Surrogate-model predictions

[ML-r2SCAN+rVV10] P63/mmc Dy(0001) on P63mc Ru7B3(0001): work of separation = 4.66 J m⁻²
[ML-r2SCAN+rVV10] P63/mcm Zr5Si3(0001) on Cmcm AgCuS(001) (remark: this method failed a lab check: work of separation): work of separation = 3.33 J m⁻²
[ML-r2SCAN+rVV10] bct In(001)/monoclinic CoGe(110) stack: work of separation = 2.39 J m⁻²
[ML-r2SCAN+rVV10] Sb(0001) on Si-ended Mo3Si(110) (A15 structure) (remark: this method has passed no lab check, and failed one on pairs that react): work of separation = 1.14 J m⁻²
[ML-r2SCAN+rVV10] Cr(110) on YB-ended YB2(11−21) (aluminium diboride structure) (remark: this method has passed no lab check, and failed one on pairs that react): work of separation = 4.05 J m⁻²
[ML-r2SCAN+rVV10] face-centered cubic Rh(111)/monoclinic Pt₅Se₄(001) stack: work of separation = 2.27 J m⁻²
[ML-r2SCAN+rVV10] I4/mmm SrGa4(112) on Fm-3m PbS(100) (remark: this method failed a lab check: work of separation): work of separation = 0.78 J m⁻²
[ML-r2SCAN+rVV10] monoclinic Nb₂Se(001)/m-LaVO₄(010) stack (remark: this method failed a lab check: work of separation): work of separation = 0.98 J m⁻²
[ML-r2SCAN+rVV10] palmierite-type Ba₃V₂O₈(011̄2)/cubic Li₂Te(110) stack: work of separation = 0.65 J m⁻²
[ML-r2SCAN+rVV10] P-421c Pd4S(100) on Pm-3m LaZn(110): work of separation = 3.53 J m⁻²
[ML-r2SCAN+rVV10] tetragonal Mo₅Si₃(110)/cubic K₂PdCl₆(110) stack (remark: this method failed a lab check: work of separation): work of separation = 2.2 J m⁻²
[ML-r2SCAN+rVV10] cubic TiW(110) [bcc (110)]/face-centered cubic Rh(110) stack: work of separation = 6.21 J m⁻²